Every entry in this file is a machine-learned estimate of what the listed functional would return, not a calculated or measured result. Some random noise has been added.

The binding energy (positive if they attract) (between neutral defects) obtained with estimated HSE06 for P on Zn's site next to Se on Te's site in ZnTe (F-43m) is 0.7 eV.
For the Sc_{i}–P_{C} complex in 4H-carborundum, the pairing energy (neutral defects, energy released on pairing) expected from estimated HSE06 is about 1.2 eV.
Based on estimated HSE06, the binding energy (positive if they attract) (between neutral defects) for the Se_O–Sb_La center in hexagonal La2O3 is estimated at -0.4 eV.
Entry for the S_O–Coᵢ pair in beta-gallium oxide (C2/m): estimated HSE06 binding energy of the complex for neutral pair from neutral constituents (positive = bound) = -0.4 eV.
Estimated HSE06 predicts the binding energy (positive if they attract) (between neutral defects) for the N_O–O_i pair in wurtzite zinc monoxide (P6_3mc, #186) to be about 1.1 eV.
[estimated HSE06] The pairing energy for neutral defects (positive if bound) for a Cl–Si defect pair (Cl_F–Si_Ca) in cubic calcium difluoride is 1.28 eV.
In this work, the complex binding energy (neutral defects, energy released on pairing) for an interstitial Cu atom paired with an interstitial vanadium atom in 2H-molybdenum(IV) sulfide (P6₃/mmc) at the estimated HSE06 level is 0.7 eV.
The estimated HSE06 result for the pair binding energy for neutral pair from neutral constituents (energy cost of separating the pair) of a complex of cerium-site vanadium and an interstitial lithium atom in ceria (CeO2) is 2.01 eV.
Going by estimated HSE06, the binding energy (neutral defects, isolated defects minus complex) for a Ni atom occupying an Al lattice site paired with a N interstitial (Ni_Al–N_i) in rhombohedral perovskite LaAlO3 should be 1.26 eV.
For the neutral complex binding energy of a single Fe adatom and a single Co adatom on neighbouring sites in ML MoS2, estimated HSE06 yields 2.0 eV.
Within estimated HSE06, the E_bind (neutral defects, energy released on pairing) for Si on Ga's site next to interstitial Al in wurtzite GaN (P63mc) comes to about 0.5 eV.
Method: estimated HSE06; property: association energy for neutral pair from neutral constituents (positive = bound); structure: a Cl substitutional on O paired with a C substitutional on O in zircon (ZrSiO4); value: 3.9 eV.
For the association energy (isolated defects minus complex) for neutral pair from neutral constituents for Br on S's site next to Y on Zn's site in zinc-blende ZnS (F-43m), the estimated HSE06 value is 0.3 eV.
For reference, the estimated HSE06 binding energy (positive if they attract) (between neutral defects) for a complex of an arsenic atom occupying a phosphorus lattice site and a strontium atom occupying a gallium lattice site in GaP is about 0.2 eV.
For the binding energy (energy released on pairing) for neutral pair from neutral constituents of the molybdenum–manganese complex (Mo_i–Mn_i) in zinc-blende ZnSe (No. 216), estimated HSE06 yields 2.4 eV.
For a complex of a barium substitutional and the carbon self-interstitial in cubic diamond (C), estimated HSE06 gives the binding energy for neutral defects (energy cost of separating the pair) as 3.00 eV.
In estimated HSE06, the pairing energy (isolated neutral defects minus neutral pair, positive if bound) associated with the nearest-neighbour configuration of substitutional Y on the Mo site and a single Pd atom replacing Mo in ML MoS2 is about 1.3 eV.
Estimated HSE06 puts the binding energy for neutral defects (energy released on pairing) for a vacancy of Al next to Fe on Al's site in rhombohedral LaAlO3 (R-3c) at 1.0 eV.
